All results below come from a machine-learned surrogate that estimates what the named method would give; none is a calculation or measurement. Some random noise has been added.

The ML-HSE06 prediction for the complex binding energy (sum of the two neutral formation energies minus that of the neutral pair) of an extra Au atom between lattice sites next to Te on the F sublattice in fluorite CaF2 is about 1.5 eV.
Within the ML-HSE06 approximation, the defect-pair binding energy for one Fe atom in place of a host Al atom as a nearest neighbour of the Co interstitial in α-Al2O3 (remark: all defects neutral) takes the value about 2.74 eV.
For a vacant O site and P on the O sublattice side by side in bixbyite Sc2O3, ML-HSE06 gives the association energy (energy released on pairing, with all species neutral) as 4.05 eV.
If ML-HSE06 is used for the Ta_In substitutional defect next to the Mg_In substitutional defect in In2O3, the resulting pair binding energy (neutral charge states, negative if unbound) is 3.41 eV.
The predicted pair dissociation energy (energy needed to split the neutral pair into isolated neutral defects) for bixbyite Y2O3 with an interstitial Pd atom sitting right next to the La-on-Y substitution, using ML-HSE06, is about 1.0 eV.
If you need the neutral complex binding energy for the Zn interstitial immediately neighbouring the vanadium-on-W substitution in WSe2 (P63/mmc), ML-HSE06 gives about 1.7 eV.
For the pair stabilization energy (energy saved by combining two neutral defects into a neutral complex) for the 1NN complex of Sr at a site normally held by In with interstitial N in zinc-blende InP, the ML-HSE06 value is 1.15 eV.
The short answer is that the ML-HSE06 neutral complex binding energy for the C-on-Se substitution adjacent to a vacancy on the W sublattice in WSe2 (P63/mmc) is 0.4 eV.
Evaluating the neutral binding energy (referenced to the two isolated neutral defects, positive if pairing is favoured) for one H atom in place of a host Te atom and Pt on the Zn sublattice on neighbouring sites in ZnTe with ML-HSE06 gives 1.86 eV.
